Machine-learning estimates, not calculations

At the surrogate r²SCAN level, Fe migration by the interstitial mechanism in SiC (F-43m) (3C, charge +3) shows a migration barrier of 2.98 eV.
According to ML-estimated HSE, substitutional Cd on the La site next to a missing Al atom (Cd$_\text{La}$–v$_\text{Al}$) in rhombohedral AlLaO$_{3}$ (R$\bar{3}$c) has a binding energy (isolated defects minus complex) for Cd$_\text{La}^{-}$ + v$_\text{Al}^{3-}$ → (Cd$_\text{La}$–v$_\text{Al}$)$^{4-}$ of -0.22 eV.
At the ML-estimated HSE level, substitutional Al on the Zn site next to substitutional Cl on the Te site (Al$_\text{Zn}$–Cl$_\text{Te}$) in zinc-blende TeZn (remark: shallow levels aren't counted) shows a (2+/0) transition level above the valence band of 1.31 eV.
At the ML-estimated HSE level, substitutional P on the Zr site next to substitutional Y on the Zr site (P$_\text{Zr}$–Y$_\text{Zr}$) in m-O$_{2}$Zr (remark: shallow levels aren't counted) shows a (+/0) donor level above the valence band of 0.67 eV.
At the ML-estimated HSE level, Al on Sn's site next to Si on Sn's site in rutile SnO2 (P42/mnm) shows a binding energy (isolated defects minus complex) for neutral defects of 0.51 eV.
At the ML-estimated HSE level, interstitial Na next to interstitial Ni in diamond cubic Si (Fd-3m) shows a binding energy (isolated defects minus complex) for E$_{F}$ at midgap of 0.06 eV.
At the surrogate HSE level, substitutional Ge on the Sr site next to interstitial Ni (Ge$_\text{Sr}$–Ni$_\text{i}$) in tetragonal O$_{3}$SrTi shows a binding energy (isolated defects minus complex) for E$_{F}$ at the CBM of 1.13 eV.
According to surrogate HSE, substitutional Se on the O site next to interstitial vanadium in B1 MgO (remark: shallow levels aren't counted) has a (3+/2+) triple donor level above the valence band of 2.46 eV.
At the surrogate HSE level, substitutional Sn on the Si site next to substitutional Sr on the Si site (Sn$_\text{Si}$–Sr$_\text{Si}$) in quartz (O$_{2}$Si) (P3$_{2}$21) shows a binding energy (isolated defects minus complex) for Sn$_\text{Si}^{0}$ + Sr$_\text{Si}^{-}$ → (Sn$_\text{Si}$–Sr$_\text{Si}$)$^{-}$ of 0.36 eV.
According to estimated HSE, interstitial Co next to interstitial H in wurtzite ZnO (P63mc) has a binding energy (isolated defects minus complex) for Co$_\text{i}^{2+}$ + H$_\text{i}^{+}$ → (Co$_\text{i}$–H$_\text{i}$)$^{3+}$ of -0.87 eV.
According to ML-predicted HSE, substitutional Ga on the Al site next to interstitial Ni (Ga$_\text{Al}$–Ni$_\text{i}$) in theta-Al$_{2}$O$_{3}$ (remark: shallow levels aren't counted) has a (+/0) donor level above the valence band of 3.57 eV.
According to ML-HSE, substitutional F on the O site next to interstitial Fe (F$_\text{O}$–Fe$_\text{i}$) in α-quartz GeO$_{2}$ (P3$_{1}$21) (remark: shallow levels aren't counted) has a (+/0) donor level above the valence band of 3.74 eV.
According to estimated HSE, substitutional As on the N site next to substitutional Zr on the Al site (As$_\text{N}$–Zr$_\text{Al}$) in w-AlN (remark: shallow levels aren't counted) has a (+/0) donor level above the valence band of 4.31 eV.
According to ML-estimated HSE, substitutional Cl on the O site next to substitutional La on the Zr site (Cl$_\text{O}$–La$_\text{Zr}$) in O$_{4}$SiZr (I4$_{1}$/amd) (remark: shallow levels aren't counted) has a (+/0) donor level above the valence band of 0.39 eV.
At the ML-predicted HSE level, substitutional Cl on the As site next to substitutional Y on the B site (Cl$_\text{As}$–Y$_\text{B}$) in cubic AsB (remark: shallow levels aren't counted) shows a (2+/+) double donor level above the valence band of 0.68 eV.
According to ML-HSE, substitutional In on the Ga site next to substitutional P on the Ga site (In$_\text{Ga}$–P$_\text{Ga}$) in β-Ga$_{2}$O$_{3}$ (C2/m) has a binding energy (isolated defects minus complex) for neutral defects of 0.14 eV.
At the ML-predicted HSE level, substitutional Sn on the Ga site next to interstitial F (Sn$_\text{Ga}$–F$_\text{i}$) in wurtzite GaN shows a binding energy (isolated defects minus complex) for neutral defects of 3.14 eV.
At the ML-predicted HSE level, substitutional I on the N site next to substitutional P on the Si site (I$_\text{N}$–P$_\text{Si}$) in β-N$_{4}$Si$_{3}$ (remark: shallow levels aren't counted) shows a (+/−) transition level above the valence band of 3.72 eV.
According to surrogate HSE, substitutional P on the Sc site next to interstitial Fe (P$_\text{Sc}$–Fe$_\text{i}$) in C-type O$_{3}$Sc$_{2}$ (remark: shallow levels aren't counted) has a (3+/2+) triple donor level above the valence band of 3.12 eV.
At the ML-estimated HSE level, Zr on Cu's site next to interstitial H in Cu2O (Pn-3m) shows a binding energy (isolated defects minus complex) for Zr$_\text{Cu}^{+}$ + H$_\text{i}^{-}$ → (Zr$_\text{Cu}$–H$_\text{i}$)$^{0}$ of 1.17 eV.
According to estimated r²SCAN, vacancy-assisted diffusion of substitutional Mn on N sites in rock-salt NTi has a migration barrier of 3.66 eV.
At the ML-estimated r²SCAN level, Fe migration by the interstitial mechanism in InGaAs2 (P-4m2) (ordered zinc-blende, charge 0) shows a migration barrier of 0.34 eV.
At the surrogate HSE level, W on Ga's site next to a vacancy of Ga in zinc-blende GaSb (F-43m) shows a binding energy (isolated defects minus complex) for W$_\text{Ga}^{+}$ + v$_\text{Ga}^{2-}$ → (W$_\text{Ga}$–v$_\text{Ga}$)$^{-}$ of 0.57 eV.
At the ML-estimated HSE level, As on O's site next to interstitial Li in monoclinic HfO2 (P21/c) (remark: shallow levels aren't counted) shows a (6+/4+) transition level above the valence band of 1.49 eV.
At the estimated HSE level, substitutional La on the In site next to a missing In atom (La$_\text{In}$–v$_\text{In}$) in bixbyite In$_{2}$O$_{3}$ shows a binding energy (isolated defects minus complex) for La$_\text{In}^{0}$ + v$_\text{In}^{2+}$ → (La$_\text{In}$–v$_\text{In}$)$^{2+}$ of 0.93 eV.
At the surrogate HSE level, substitutional F on the O site next to interstitial C (F$_\text{O}$–C$_\text{i}$) in α-OSn (P4/nmm) shows a binding energy (isolated defects minus complex) for F$_\text{O}^{+}$ + C$_\text{i}^{0}$ → (F$_\text{O}$–C$_\text{i}$)$^{+}$ of 0.29 eV.
According to ML-predicted HSE, interstitial Be next to interstitial Cr (Be$_\text{i}$–Cr$_\text{i}$) in hexagonal BN has a binding energy (isolated defects minus complex) for neutral defects of 1.22 eV.
According to ML-HSE, B on Be's site next to Zr on Be's site in wurtzite BeO (P63mc) (remark: shallow levels aren't counted) has a (2+/+) double donor level below the conduction band of 4.37 eV.
At the surrogate HSE level, substitutional Na on the Mo site next to interstitial Cu (Na$_\text{Mo}$–Cu$_\text{i}$) in 2H-MoS$_{2}$ (remark: shallow levels aren't counted) shows a (0/−) acceptor level above the valence band of 0.32 eV.
At the ML-predicted HSE level, substitutional F on the S site next to substitutional Nb on the Zn site (F$_\text{S}$–Nb$_\text{Zn}$) in zinc-blende SZn shows a binding energy (isolated defects minus complex) for neutral defects of 1.23 eV.
At the ML-predicted HSE level, a substitutional Mg dopant next to interstitial Be (Mg$_\text{Ge}$–Be$_\text{i}$) in diamond-cubic Ge shows a binding energy (isolated defects minus complex) for Mg$_\text{Ge}^{2-}$ + Be$_\text{i}^{2+}$ → (Mg$_\text{Ge}$–Be$_\text{i}$)$^{0}$ of 1.61 eV.
According to ML-predicted HSE, substitutional Lu on the Ti site next to interstitial N (Lu$_\text{Ti}$–N$_\text{i}$) in rutile O$_{2}$Ti has a binding energy (isolated defects minus complex) for Lu$_\text{Ti}^{-}$ + N$_\text{i}^{+}$ → (Lu$_\text{Ti}$–N$_\text{i}$)$^{0}$ of 0.24 eV.